KSbS₂ (C2/c), (110) surface plane, from the bulk band edges | ML-hybrid DFT (HSE06) | valence band maximum below the vacuum level: 4.07 eV